# Approximate values from a learned model for possibly hypothetical materials (not first-principles results)

With ML-r2SCAN+rVV10, we obtain for melt-quenched amorphous Al–B–C (47 at.% Al, 17 at.% B and 36 at.% C, density 3.157 g/cm³) (remark: a learned potential made the glass) a per-atom formation energy of 0.13 eV/atom.

With ML-DFT (r2SCAN), we obtain for an AgRe electrode on SiO2 (remark: a learned potential made the glass) a work of separation with slabs frozen at the interface geometry of 0.28 J m-2.

With ML-DFT (r2SCAN), we obtain for melt-quenched amorphous Ta–Nb–B–N (55 at.% Ta, 6 at.% Nb, 31 at.% B and 8 at.% N) (remark: a learned potential made the glass) a per-atom formation energy of -0.38 eV/atom.

With an ML model of the study of a defect (r2SCAN, against HSE06's band edges), we obtain for the B interstitial in tetragonal CuHgBe5AlTe8 [P-42m] (remark: further charges may be stable) a defect formation energy at mid-gap under the most favorable growth conditions of 3.71 eV.